Within ML-r²SCAN, the Er3Si5/H-terminated diamond (111) interface is found to have an interfacial energy per unit area (γ_int) of 0.19 J m⁻².
β-Al1.25Ga0.75O3/β-Al1.25In0.5Ga0.25O3 on β-Ga2O3(010) was studied in an ML model of a dielectric-dependent hybrid + SOC (remark: this method failed a lab check), where its conduction-band edge of β-Al1.25In0.5Ga0.25O3 above that of β-Al1.25Ga0.75O3 equals -0.90 eV.
BaY2O4 (space group Pnma) was studied in ML-r2SCAN, quasi-harmonic to first order, where its direction-averaged linear expansion coefficient αL(300 K) computed with the r2SCAN functional equals 9.7 ppm/°C.
LiPd2GaS4 (space group I-42m) was studied in ML-r²SCAN, where its average electron effective mass equals 0.68 m₀.
the Al0.4375Ga0.5625As/In0.0625Al0.9375As interface, (110) orientation, at the in-plane lattice constant of Si0.46875Ge0.53125 was studied in ML-HSE06 + SOC (remark: this method failed a lab check), where its valence-band edge of Al0.4375Ga0.5625As above that of In0.0625Al0.9375As equals 0.25 eV.
Within ML-r2SCAN with HSE06 band edges, interstitial H in ScGa3N4 (space group P3m1) (in the growth that favours it most) (remark: further charges may be stable) is found to have a defect formation energy with EF halfway between the VBM and CBM of 0.89 eV.
Se2Cl2 (space group P21/c) was studied in ML-r2SCAN+rVV10, where its enthalpy of formation equals -0.30 eV per atom.
Within ML-r²SCAN, ZrPd5Al4 (space group P4/mmm) is found to have an enthalpy of formation of -0.85 eV per atom.
amorphous C57Si21B22 at 2.647 g/cm³ was studied in ML-r2SCAN+rVV10 (remark: a learned potential made the glass), where its ΔEf equals 0.38 eV per atom.
A Ti(W) center in WTe2 (space group P63/mmc) (in the growth regime where the defect forms most readily) was studied in ML-r2SCAN+rVV10 with HSE06 band edges (remark: further charges may be stable), where its defect formation energy with EF halfway between the VBM and CBM equals 0.57 eV.
Within ML-r2SCAN+rVV10, a Nb2CS2 contact to 1L-MoTe2 is found to have an unrelaxed W_sep of 0.36 J m⁻².
Within ML-r2SCAN with HSE06 band edges, the ZrGa2/Si (111) interface, with interfacial Sc (remark: this method failed a lab check) is found to have an Ec − EF at the interface of 0.28 eV.